Machine-learning estimates, not calculations

estimated r²SCAN+rVV10 gives Lu(101̄0) grown on BaSiO₃(001) (remark: this method failed a lab check: work of separation) a work of separation of 1.45 J/m². estimated r²SCAN+rVV10 predicts that RbTmO₂(101̄4) grown on BaGeF₆(101̄0) has a work of separation of 0.63 J/m². estimated r²SCAN+rVV10 gives Ce(111) on Ni2Si(101) (Co2Si structure) (remark: this method has passed no lab check, and failed one on pairs that react) a work of separation of 3.43 J/m². estimated r²SCAN+rVV10 predicts that P4/nmm Ta2Se(001) on Pnma TiB(001) has a work of separation of 1.35 J/m². estimated r²SCAN+rVV10 gives Pm-3m HfIr3(110) on Fd-3m YRh2(110) a work of separation of 5.35 J/m². estimated r²SCAN+rVV10 gives Fm-3m Pt(100) on Pnma FeB(210) a work of separation of 4.43 J/m². estimated r²SCAN+rVV10 predicts that R-3m B(01-12) on P63/mmc BaNiO3(11-20) has a work of separation of 2.79 J/m². estimated r²SCAN+rVV10 gives BaTe₂(100) grown on MgCO₃(101̄4) a work of separation of 0.43 J/m². estimated r²SCAN+rVV10 predicts that hexagonal NbN(101̄1) grown on Co₂MnSi(110) has a work of separation of 3.84 J/m². estimated r²SCAN+rVV10 predicts that BaPdS₂(110) grown on tetragonal GeO₂(110) has a work of separation of 0.88 J/m². estimated r²SCAN+rVV10 gives R-3 SbI3(0001) on R-3m RbNdS2(0001) a work of separation of 0.28 J/m². estimated r²SCAN+rVV10 gives Pnma Ni3B(011) on Pm-3m TbZn(100) a work of separation of 4.13 J/m².